Estimates, from a fitted model

Columns: ML-estimated refractive index n; ML-estimated volume per atom [Å³]; ML-estimated energy of formation [eV/atom]; ML-estimated bulk modulus [gigapascals]; ML-estimated fusion temperature [K]
LaBPd2SeO6, 2.14 13.99 -1.88 79 1428
K10Er3CoCl21, 1.57 29.0 -2.26 19.6 868
HoCuSe2ClO6, 1.86 15.65 -1.63 40.8 1082
Zr2.86N3.5O0.5 (#220), 2.95 11.41 -2.00 223 2640
Na6IS2FO8, 1.50 15.32 -2.09 38.0 1034
Sr4OTe3, 2.32 31.6 -2.17 42.3 1850
Na6FeC6N7, 1.52 16.38 -0.27 26.5 666
RbFeBr3, 1.82 29.7 -1.34 17.4 789
NH4NiF3, 1.49 8.33 -1.37 34.5 656
Yb5Ho3O12, 1.93 14.06 -3.85 150 2628
Tm2Pt2O7, 2.46 11.67 -2.25 217 2018
Au2Pt2O7, 2.95 12.23 -0.35 140 1174
Au6Fe2K6O21Si3, 1.89 15.91 -1.57 51 1067
KAuH2N2, 2.01 15.05 -0.09 20.4 567
GeZnO3, 1.97 10.09 -1.94 195 1595
Li2SeO3, 1.70 11.80 -1.77 40.1 904
Sr(HO)2, 1.58 11.96 -2.01 31.8 1016
K3Bi7O12 (P-1), 2.20 18.72 -1.38 30.5 1048
Cd2GaNO2, 2.28 14.17 -1.11 122 1593
InSnF7 (P21), 1.45 14.07 -2.67 25.9 1027
PH8CN3O4, 1.51 9.08 -0.94 17.5 459
La2MnNi0.97Fe0.03O6Pb0.1, 2.48 11.73 -2.79 155 1878
LiNaSeO4, 1.54 13.01 -1.61 38.0 880
SmMoClO4, 1.91 17.26 -2.68 62 1547
LiV0.05Nb0.95In0.01O3, 2.22 10.61 -2.76 119 1444
Cs2YbPtBr9, 1.92 35.2 -1.44 10.9 747
Pb5WO8, 2.38 18.00 -1.49 36.3 1071
FeMn2B2O6, 1.83 10.23 -2.25 128 1491
Mg0.97Ni0.03F2, 1.35 10.81 -3.83 105 1507
TbH5CNO7, 1.60 10.12 -1.41 38.3 675
LuGG (Lu3Ga5O12), 1.94 11.35 -2.91 183 2114